Estimated by a model fitted to DFT

Formula; Theory; Remark; Interfacial work of separation [J m-2]
LuMg(100) deposited on Be(0001); ML-r2SCAN+rVV10; -; 3
Mo3B2(110) deposited on SrHBr(001); ML-r2SCAN+rVV10; this method failed a lab check: work of separation; 0.63
TaIr3(111) deposited on TaTe2(20-1); ML-r2SCAN+rVV10; -; 1.65
ZrRu(110) deposited on Na2S(111); ML-r2SCAN+rVV10; this method failed a lab check: work of separation; 0.67
P6/mmm YbSi2(10-11) on Immm Na2PtO2(001); ML-r2SCAN+rVV10; this method failed a lab check: work of separation; 0.71
Pm-3m YAg(100) on P63/mmc Na3As(0001); ML-r2SCAN+rVV10; this method failed a lab check: work of separation; 0.95
InP(110) deposited on Ba2In2O5(100); ML-r2SCAN+rVV10; -; 1.82
Cr3C(011) deposited on CdF2(110); ML-r2SCAN+rVV10; this method failed a lab check: work of separation; 2.22